The room-temperature ML-estimated band gap for Zn2Cu(PO4)2 is approximately 2.85 electronvolts.

The room-temperature ML-estimated zero-frequency dielectric constant for BaSrCO3 is approximately 11.1.

The room-temperature ML-estimated bulk modulus B for VRuP (P-62m) is approximately 193 GPa.

The room-temperature ML-estimated band gap for Ga6P is approximately 0.90 electronvolts.